1. amorphous Si81Ba10La9 oxynitride with 50% N: ML-r2SCAN+rVV10 (remark: a learned potential made the glass) formation energy E_f -2.09 eV/atom
2. non-crystalline In0.68Ga0.26Zn0.06O1.47: ML-r2SCAN+rVV10 (remark: a learned potential made the glass) formation energy E_f -1.82 eV/atom
3. non-crystalline B2O3-SiO2 (31.9 mol% SiO2, balance B2O3): ML-r2SCAN+rVV10 (remark: a learned potential made the glass) formation energy E_f -2.62 eV/atom
4. amorphous Co64B36: ML-r2SCAN (remark: a learned potential made the glass) formation energy E_f -0.03 eV/atom
5. non-crystalline Al2O3-HfO2-SrO (molar ratio 47.1:33.8:19.1): ML-r2SCAN+rVV10 (remark: a learned potential made the glass) formation energy E_f -3.38 eV/atom
6. non-crystalline As36Y34Ge30: ML-r2SCAN+rVV10 (remark: a learned potential made the glass) formation energy E_f -0.75 eV/atom
7. non-crystalline Hf0.62Sr0.38O1.43N0.12: ML-r2SCAN+rVV10 (remark: a learned potential made the glass) formation energy E_f -3.42 eV/atom
8. amorphous Al52Ta32Hf16 oxide: ML-r2SCAN+rVV10 (remark: a learned potential made the glass) formation energy E_f -3.23 eV/atom
9. amorphous Sb36Ge6Se58: ML-r2SCAN+rVV10 (remark: a learned potential made the glass) formation energy E_f -0.18 eV/atom
10. non-crystalline Ta2O5-doped Bi2O3 (18 mol% Ta2O5): ML-r2SCAN+rVV10 (remark: a learned potential made the glass) formation energy E_f -1.73 eV/atom
11. amorphous Ga43Zn31In26 oxide: ML-r2SCAN+rVV10 (remark: a learned potential made the glass) formation energy E_f -1.82 eV/atom
12. amorphous W62Si20Y18 oxide: ML-r2SCAN+rVV10 (remark: a learned potential made the glass) formation energy E_f -2.60 eV/atom